Machine-learning estimates, not calculations

| Compound | Theory | Interface separation energy [J/m²] |
|---|---|---|
| Ta$_2$N(0001) with a LaZn(111) overlayer | estimated r2SCAN+rVV10 | 3.19 |
| ScAl$_3$(100) with a WSi$_2$(001) overlayer | estimated r2SCAN+rVV10 | 2.83 |